Machine-learning estimates for materials that may not exist (not calculations):

| crystal | symmetry | theory | remark | result |
|---|---|---|---|---|
| LaB2O4Br | P-1, no. 2 | ML-r²SCAN | without LO-TO splitting | highest phonon wavenumber at q = 0 (without LO–TO splitting) 1496 cm-1 |
| amorphous Ga0.6Al0.4O1.5 on 4H-SiC | - | ML-r2SCAN with hybrid band edges | a learned potential made the glass; this method failed a lab check | electron barrier height -0.46 eV |